Estimates for ideal, clean interfaces

barium zirconate (100) [Pm3̄m]/cadmium sulfide (100) [F4̄3m] interface by surrogate r²SCAN+rVV10 → work of separation W_sep 1.11 J m⁻²
tungsten disilicide (101) [I4/mmm]/LaZn(110) [Pm3̄m] interface by surrogate r²SCAN+rVV10 → work of separation W_sep 2.85 J m⁻²
Ti₅Si₄(001) [P4₁2₁2]/CaTi₂O₄(001) [Cmcm] interface by surrogate r²SCAN+rVV10 → work of separation W_sep 2.23 J m⁻²
platinum manganese (110) [P4/mmm]/BaMoO₃(110) [Pm3̄m] interface by surrogate r²SCAN+rVV10 → work of separation W_sep 1.72 J m⁻²
yttrium phosphide (100) [Fm3̄m]/InGaAs₂(100) [P4̄m2] [zincblende (110)] interface by surrogate r²SCAN+rVV10 (remark: this method failed a lab check: work of separation) → work of separation W_sep 0.95 J m⁻²
cobalt monosilicide (100) [P2₁3]/nickel(100) [Fm3̄m] interface by surrogate r²SCAN+rVV10 → work of separation W_sep 3.99 J m⁻²
calcium stannate (100) [Pnma]/zirconium oxysulfide (110) [P2₁3] interface by surrogate r²SCAN+rVV10 → work of separation W_sep 1.95 J m⁻²
LaPd₃(100) [Pm3̄m]/niobium(100) [Im3̄m] interface by surrogate r²SCAN+rVV10 → work of separation W_sep 4.41 J m⁻²
strontium hafnate (101) [Pnma]/alumina(100) [C2/m] interface by surrogate r²SCAN+rVV10 → work of separation W_sep 1.82 J m⁻²
Cu₃Au(111)–lithium metasilicate (100) (lithium metasilicate structure) interface by surrogate r²SCAN+rVV10 (remark: this method failed a lab check: a work of adhesion's change between two substrates) → work of separation W_sep 0.56 J m⁻²
SrGeTeO₆(112̄0) [P312]/InGaN₂(100) [Pmc2₁] [wurtzite (11-20)] interface by surrogate r²SCAN+rVV10 → work of separation W_sep 1.65 J m⁻²
dizirconium silicide (101) [I4/mcm]/LaPd₃(100) [Pm3̄m] interface by surrogate r²SCAN+rVV10 → work of separation W_sep 3.88 J m⁻²
titanium disilicide (010) [Cmcm]/VRh₃(100) [Pm3̄m] interface by surrogate r²SCAN+rVV10 → work of separation W_sep 4.83 J m⁻²
I41/amd ZrSiO4(110) on P42/mnm MnF2(101) by surrogate r²SCAN+rVV10 → work of separation W_sep 1.28 J m⁻²
P21/m Ta2Se3(10-1) on C2/m Nb2Se(100) by surrogate r²SCAN+rVV10 → work of separation W_sep 1.07 J m⁻²
yttrium oxyfluoride (0001) [R3̄m]/bismuth tetratitanate (201) [C2/c] interface by surrogate r²SCAN+rVV10 → work of separation W_sep 0.76 J m⁻²
erbium antimonide (100) [Fm3̄m]/potassium lanthanum sulfide (101̄4) [R3̄m] interface by surrogate r²SCAN+rVV10 (remark: this method failed a lab check: work of separation) → work of separation W_sep 0.97 J m⁻²
palladium ditelluride (0001) [P3̄m1]/V₂GaC(0001) [P6₃/mmc] interface by surrogate r²SCAN+rVV10 → work of separation W_sep 2.94 J m⁻²
niobium digermanide (101̄0) [P6₂22]/SiGe(110) [F4̄3m] interface by surrogate r²SCAN+rVV10 (remark: this method failed a lab check: work of separation) → work of separation W_sep 2.24 J m⁻²
Nb₃S₄(112̄0) [P6₃/m]/tantalum phosphide (001) [I4₁md] interface by surrogate r²SCAN+rVV10 → work of separation W_sep 2.74 J m⁻²
tantalum diantimonide (201̄) [C2/m]/LuPd(100) [Pm3̄m] interface by surrogate r²SCAN+rVV10 → work of separation W_sep 2.64 J m⁻²
CZTS(001) [I4̄]/manganese sulfide (100) [Fm3̄m] interface by surrogate r²SCAN+rVV10 → work of separation W_sep 0.98 J m⁻²
thulium oxysulfide (011̄1) [P3̄m1]/Rb₂HgO₂(001) [I4/mmm] interface by surrogate r²SCAN+rVV10 → work of separation W_sep 0.27 J m⁻²
Im-3m Na(110) on Fddd RuGa2(001) by surrogate r²SCAN+rVV10 (remark: this method failed a lab check: work of separation) → work of separation W_sep 1.51 J m⁻²